Machine-learning estimates, not calculations

Compound, Space group, System, Method, Remark, Result
alpha-Al2O3, R-3c, complex of one Cu atom in an interstitial position and an interstitial Cu atom at nearest-neighbour separation, ML-estimated HSE06, shallow levels aren't counted, (+2/0) level measured from the valence band maximum 6.38 eV
wurtzite AlN, -, Ca at an Al site next to substitutional Sc on the Al sublattice, estimated HSE06, shallow levels aren't counted, transition level above valence band (+1/0) 0.51 eV